## Cu4MnHgSi2S8 (space group P-42m)
ML-DFT (r2SCAN) results
predicted bandgap: 1.19 eV

## Co4Ba9P2Se7O3 (space group R3, No. 146), (0001) surface, from the bulk band edges
ML-DFT (r2SCAN) results
VBM depth below vacuum: 3.40 eV

## SrCuSbSeS2 (space group Pmn21), (120) surface, from the bulk band edges
ML-r2SCAN+rVV10 results
VBM depth below vacuum: 4.78 eV

## Si0.9Al0.1O1.95 on top of SiGe
ML-r2SCAN with hybrid band edges results
remark: a learned potential made the glass; this method failed a lab check
electron tunneling barrier: 3.57 eV

## LaBaAsTe (space group R3m, No. 160)
ML-r2SCAN+rVV10 results
formation energy from the elements: -1.88 eV per atom

## Sn4Pd15Mn (space group P4/mmm, No. 123), (113) surface
ML-DFT (r2SCAN) results
workfunction: 4.66 eV

## amorphous germanium-silicon-arsenic (13 at.% Ge, 20 at.% Si and 67 at.% As)
an ML model of a learned potential results
mass density: 4.23 g/cm^3

## tetragonal NbP (103)/monoclinic La2SiO5 (010) junction
ML-r2SCAN+rVV10 results
remark: this method failed a lab check
work of separation W_sep: 0.91 J m-2

## Ga5AgBa7Se15 (space group P31c, No. 159), Ag on the Ga site, at the chemical potential limit most favorable to the defect
ML-r2SCAN+rVV10 with HSE06 band edges results
remark: further charges may be stable
defect formation enthalpy with the Fermi energy at midgap: 0.38 eV

## 1L-MoSi2N4 supported on RhTe2
ML-r2SCAN+rVV10 with HSE06 band edges results
remark: this method failed a lab check
Φ_Bn: 1.43 eV

## Na2BaCeF8 (space group I-4m2)
ML-DFT (r2SCAN) results
formation energy from the elements: -3.74 eV per atom

## amorphous germanium-antimony-tellurium-selenium (22 at.% Ge, 27 at.% Sb, 3 at.% Te and 48 at.% Se)
ML-r2SCAN+rVV10 results
remark: a learned potential made the glass
Young's modulus: 23.0 GPa

## In4I3ClO4 (space group R-3m, No. 166)
ML-hybrid DFT (HSE06) results
optical permittivity ε_opt: 4.52

## Zn (0001) on HfO2 (−111) (baddeleyite structure)
ML-r2SCAN+rVV10 results
remark: this method failed a lab check
work of separation W_sep: 0.63 J m-2

## FeY6Ge (space group Pmmn, No. 59)
ML-DFT (r2SCAN) results
predicted bandgap: 0.00 eV

## Zr5In2N3 (space group R-3m, No. 166)
ML-DFT (r2SCAN) results
predicted bandgap: 0.00 eV

## RhGe2 (space group Fm-3m, No. 225), (110) surface
ML-DFT (r2SCAN) results
surface energy: 1.00 J m-2

## In0.5625Al0.1875Ga0.25As–InAlAs (In content 50%) heterointerface on GaSb(001)
ML-HSE06 + spin-orbit coupling results
remark: this method failed a lab check
band offset CBM(In0.5Al0.5As) − CBM(In0.5625Al0.1875Ga0.25As): 0.37 eV

## Ca9As2Se6 (space group Cmcm, No. 63), (010) surface
ML-DFT (r2SCAN) results
VBM depth below vacuum: 3.75 eV

## Ti4C2S (space group Cmcm, No. 63)
ML-DFT (r2SCAN) results
predicted bandgap: 0.00 eV

## Na2PtF6 (space group Fm-3m)
ML-DFT (r2SCAN) results
static k value: 5.21

## NaSc8Ta2Se4S2N5 (space group P2/m)
ML-DFT (r2SCAN) results
bare plasma frequency ω_pl: 2.62 eV

## PtFeTi2Se2 (space group I-42d, No. 122)
ML-DFT (r2SCAN) results
static k value: 33.2

## Ta3V2W4 (space group P-3m1)
ML-DFT (r2SCAN) results
predicted bandgap: 0.00 eV